Predictions of a model fitted to DFT for possibly hypothetical materials

[ML-HSE06 with spin–orbit coupling] Cd0.4375Mg0.5625Se/In0.75Ga0.25As on InAs(001) (remark: this method failed a lab check): electron barrier from the first layer into the second = -0.83 eV
[ML-r2SCAN] orthorhombic SrW5Si3 [Imma, no. 74]: bulk modulus = 178 GPa
[ML-r2SCAN] a-Si–Ta–Sr–O (23.5 at.% Si, 6.4 at.% Ta, 3.7 at.% Sr and 66.5 at.% O) (remark: a learned potential made the glass): predicted gap with tail states = 3.97 eV
[ML-r2SCAN] tetragonal TiRe3 (100) surface [P42/mmc, no. 131]: surface energy = 3.17 J/m²
[ML-HSE06] cubic Na3LaTi2Ta2O12 [Pn-3, no. 201]: electronic permittivity = 4.86
[ML-r2SCAN+rVV10] monoclinic Ba2CeUS6 (100) surface [P21/c, no. 14]: ionization potential = 4.36 eV
[an ML model of a dielectric-dependent hybrid with spin–orbit coupling] β-AlGaO3/β-(AlxIn1−x)2O3 (x = 0.75), coherently strained to (010)-oriented β-Al0.25Ga1.75O3 (remark: this method failed a lab check): hole barrier from the first layer into the second = 0.24 eV
[ML-r2SCAN+rVV10 with HSE06 band edges] Fm-3m NaF(100) on Fd-3m Ge(110): valence offset (film less substrate) = -4.89 eV
[ML-r2SCAN] trigonal PbNb6S8 [P-3, no. 147], neutral missing Pb atom, Pb-rich conditions: defect formation energy = 0.62 eV
[ML-r2SCAN] amorphous Ti65Ta20Si15 oxide (remark: a learned potential made the glass): predicted gap with tail states = 2.97 eV
[ML-r2SCAN] V2O5 [Pnma], (100) surface: surface energy = 0.22 J/m²
[ML-r2SCAN+rVV10] tetragonal Mg9Zn2CdSe8S4 [P4/nmm, no. 129]: shear modulus = 39.0 GPa
[ML-r2SCAN+rVV10] a-La–Ti–Sc–O (27.9 at.% La, 8.8 at.% Ti, 1.5 at.% Sc and 61.8 at.% O) (remark: a learned potential made the glass): Young's modulus = 87 GPa
[ML-r2SCAN] orthorhombic Bi6O7Cl3F [Pnma, no. 62]: mean electron mass = 0.61 electron masses
[ML-r2SCAN+rVV10] monoclinic C8H14N4O4S2Zn [C2/c, no. 15]: hole mass = 6.9 m_e
[ML-r2SCAN+rVV10] HoS (100) (Fm-3m) with an In (001) (I4/mmm) overlayer (remark: this method failed a lab check): work of separation = 1.14 J/m²
[ML-r2SCAN+rVV10] monoclinic SrHg2Sb2 [C2/m, no. 12]: predicted band gap = 0.00 eV
[ML-r2SCAN] cubic ScMgIrPt [F-43m, no. 216]: bulk modulus = 159 GPa
[ML-r2SCAN+rVV10 with HSE06 band edges] ZnGa2S4 (100) (I-4)/LaAlO3 (100) (Pm-3m) heterointerface: valence offset (film less substrate) = -1.00 eV
[ML-r2SCAN+rVV10 with HSE06 band edges] LiNbO3 (11−20)–Li (110) interface: electron barrier = 0.40 eV
[ML-HSE06] orthorhombic Ag3AsS4 [Pmn21, no. 31], N substituting for S (remark: further charges may be stable): transition level above valence band (+1/0) = 0.14 eV
[ML-r2SCAN] Y3Rh4Sn4 [P4mm], neutral Y vacancy, Y-rich: defect formation energy = 3.36 eV
[ML-r2SCAN] triclinic Ba2Y2S5 [P-1, no. 2]: mean lattice thermal conductivity with one isotope of each element at 300 K by the Boltzmann equation in r2SCAN = 2.24 W/(m K)
[ML-r2SCAN+rVV10 with HSE06 band edges] monolayer WSSe (Se side down) on a Cu3Au (111) electrode (remark: this method failed a lab check): electron barrier = 0.91 eV